ML estimates for materials that may not exist (not simulated directly)

formula, symmetry, case, functional, dissolution energy from the elemental solute [eV]
Sb, R3̄m, isolated Nb solute atom, ML-r2SCAN+rVV10, 1.64
Sc, P6₃/mmc, isolated Ga solute atom, ML-r²SCAN, -1.26
face-centered cubic Au, -, isolated Ge solute atom, ML-r²SCAN, 0.65
W, Pm3̄n, isolated Cu solute atom, ML-r²SCAN, 1.23
Ir, Fm3̄m, isolated P solute atom, ML-r²SCAN, 1.24
Al, Im-3m, dilute In solute, ML-r²SCAN, 0.83
Mo, Im-3m, dilute Ti solute, ML-r²SCAN, -0.98
Zr, P6₃/mmc, isolated Ag solute atom, ML-r²SCAN, 0.29
V, P6₃/mmc, isolated Y solute atom, ML-r²SCAN, 2.44
Rh, Fm-3m, dilute Mg solute, ML-r²SCAN, -0.83
Ti, P6₃/mmc, isolated Mn solute atom, ML-r²SCAN, 0.12
fcc Pt, -, isolated Ga solute atom, ML-r²SCAN, -1.84
Ag, R3̄m, isolated Al solute atom, ML-r2SCAN+rVV10, -0.13
Os, Im3̄m, isolated Al solute atom, ML-r²SCAN, -0.57
Ta, Im3̄m, isolated Mo solute atom, ML-r²SCAN, -0.34
Bi, R3̄m, isolated Ge solute atom, ML-r2SCAN+rVV10, 0.67
Sn, I41/amd, dilute Au solute, ML-r²SCAN, 0.14